Estimates from a network trained on simulations for known or invented materials (not first-principles results):

With ML-r2SCAN, we obtain for CrNi12Ga3 (space group P4/mmm) a least unscreened plasma energy over polarisations of 2.1 eV.
With ML-r2SCAN, we obtain for SrCu<sub>2</sub>Ag<sub>10</sub> (space group Fmmm, orthorhombic) a least unscreened plasma energy over polarisations of 5.4 eV.
Calculations on LaCu<sub>2</sub>AgSi<sub>2</sub> (space group P-3m1, trigonal) with ML-r2SCAN yield a least unscreened plasma energy over polarisations of 4.1 eV.
Calculations on La<sub>2</sub>Pd<sub>5</sub>Zn<sub>5</sub> (space group Pmmm, orthorhombic) with ML-r2SCAN yield a least unscreened plasma energy over polarisations of 3.7 eV.
With ML-r2SCAN, we obtain for CaGeAl (space group P4/nmm, tetragonal) a least unscreened plasma energy over polarisations of 2.1 eV.
Calculations on Hf2SnSi (space group P21/m) with ML-r2SCAN yield a least unscreened plasma energy over polarisations of 2.4 eV.
With ML-r2SCAN, we obtain for Mg6PtAu2 (space group Immm) a least unscreened plasma energy over polarisations of 5.2 eV.
With ML-r2SCAN, we obtain for BaZnNa (space group P-6m2, hexagonal) a least unscreened plasma energy over polarisations of 2.7 eV.
With ML-r2SCAN, we obtain for Hf2Sc10V3FeRh8 (space group P3m1) a least unscreened plasma energy over polarisations of 1.8 eV.
Calculations on YAu<sub>2</sub>Ge<sub>3</sub> (space group P6/mmm, hexagonal) with ML-r2SCAN yield a least unscreened plasma energy over polarisations of 3.7 eV.
With ML-r2SCAN, we obtain for Ag5AuIn2 (space group R-3m) a least unscreened plasma energy over polarisations of 7.8 eV.
Calculations on SrLaRh (space group P21/m) with ML-r2SCAN yield a least unscreened plasma energy over polarisations of 1.9 eV.
Calculations on HfTmCa<sub>6</sub> (space group P4/mmm, tetragonal) with ML-r2SCAN yield a least unscreened plasma energy over polarisations of 1.8 eV.
With ML-r2SCAN, we obtain for Pd<sub>2</sub>Cu (space group Pnma, orthorhombic) a least unscreened plasma energy over polarisations of 3.9 eV.
With ML-r2SCAN, we obtain for K<sub>3</sub>Zr<sub>2</sub>MnSi<sub>3</sub>Pt<sub>10</sub> (space group Imm2, orthorhombic) a least unscreened plasma energy over polarisations of 1.4 eV.
Calculations on YCoMn (space group P4/nmm) with ML-r2SCAN yield a least unscreened plasma energy over polarisations of 2.0 eV.
Calculations on VNiRhPt (space group I-4m2, tetragonal) with ML-r2SCAN yield a least unscreened plasma energy over polarisations of 4.2 eV.
With ML-r2SCAN, we obtain for Ag2CdSc2 (space group P-3) a least unscreened plasma energy over polarisations of 2.8 eV.
With ML-r2SCAN, we obtain for Ca<sub>2</sub>Pd<sub>6</sub>As<sub>5</sub> (space group I4/mmm, tetragonal) a least unscreened plasma energy over polarisations of 3.7 eV.
With ML-r2SCAN, we obtain for AgFe<sub>8</sub> (space group I4/mmm, tetragonal) a least unscreened plasma energy over polarisations of 5.6 eV.
With ML-r2SCAN, we obtain for Sc<sub>5</sub>RuPt<sub>4</sub> (space group P4/mmm, tetragonal) a least unscreened plasma energy over polarisations of 5.1 eV.
With ML-r2SCAN, we obtain for CaMg<sub>11</sub>Ir (space group C2/m, monoclinic) a least unscreened plasma energy over polarisations of 3.9 eV.
Calculations on Hf3Sn5Cr2 (space group P4/mbm) with ML-r2SCAN yield a least unscreened plasma energy over polarisations of 1.9 eV.
Calculations on Mo<sub>5</sub>CrZn<sub>2</sub> (space group P-4m2, tetragonal) with ML-r2SCAN yield a least unscreened plasma energy over polarisations of 2.6 eV.